Machine-learning estimates, not calculations

hexagonal SrPd5 (0001)/tetragonal Pt3Ge (101) interface | surrogate r2SCAN+rVV10 | work of separation: 3.52 J/m²
hexagonal Er (10-10)/cubic Pt (100) interface | surrogate r2SCAN+rVV10 | work of separation: 5.62 J/m²
cubic Cu3TaSe4 (100)/orthorhombic LaBO3 (100) interface | surrogate r2SCAN+rVV10 | work of separation: 0.71 J/m²
orthorhombic NiSb2 (110)/cubic TbHg (110) interface | surrogate r2SCAN+rVV10 | work of separation: 2.29 J/m²
cubic Al (100)/cubic Mg3NF3 (100) interface | surrogate r2SCAN+rVV10 (remark: this method failed a lab check: work of separation) | work of separation: 0.77 J/m²
Bi (0001) bonded to SrO-terminated cubic perovskite-structured SrTiO3 (001) | surrogate r2SCAN+rVV10 (remark: this method failed a lab check: a work of adhesion's change between two substrates) | work of separation: 0.37 J/m²
rhombohedral HgIn (11-20)/hexagonal Ru7B3 (10-10) interface | surrogate r2SCAN+rVV10 | work of separation: 2.55 J/m²
cubic Y2C3 (100)/tetragonal ZnSnAs2 (100) interface | surrogate r2SCAN+rVV10 (remark: this method failed a lab check: work of separation) | work of separation: 1.75 J/m²